{"compound": "orthorhombic H4 Mg2 Ru1(1 5 1) slab", "space_group": "Cmcm, No. 63", "system": "from the bulk band edges", "method": "ML-HSE", "VBM depth below vacuum [eV]": 4.37}
{"compound": "rhombohedral yttrium indate(01-12) slab", "space_group": "R-3, No. 148", "system": "from the bulk band edges", "method": "ML-HSE", "VBM depth below vacuum [eV]": 6.39}
{"compound": "Ni3TiO5", "space_group": "P21/c", "system": "(001) surface, from the bulk band edges", "method": "ML-r²SCAN", "VBM depth below vacuum [eV]": 5.56}
{"compound": "monoclinic lanthanum oxysulphide(2 0 -1) slab", "space_group": "Cm, No. 8", "system": "from the bulk band edges", "method": "ML-r²SCAN", "VBM depth below vacuum [eV]": 5.36}
{"compound": "orthorhombic Ba2 Bi1 S5 Sb1(1 0 0) slab", "space_group": "Cmc21, No. 36", "system": "from the bulk band edges", "method": "ML-HSE", "VBM depth below vacuum [eV]": 4.51}
{"compound": "Rb2Ni(H2P2O7)2·2H2O", "space_group": "P-1", "system": "(100) surface, from the bulk band edges", "method": "ML-r²SCAN+U", "VBM depth below vacuum [eV]": 6.95}
{"compound": "tetragonal O2 Pb3 S3(1 1 6) slab", "space_group": "I4/mmm, No. 139", "system": "from the bulk band edges", "method": "ML-r²SCAN+rVV10", "VBM depth below vacuum [eV]": 4.93}
{"compound": "orthorhombic B2 C14 Ca1(1 1 1) slab", "space_group": "Cmm2, No. 35", "system": "from the bulk band edges", "method": "ML-r²SCAN", "VBM depth below vacuum [eV]": 4.67}